{"formula": "PaOCl3", "sg": "P21/m", "case": "300 K", "xc": "ML-r2SCAN+rVV10", "LTC along the c-axis [W/mK]": 1.26}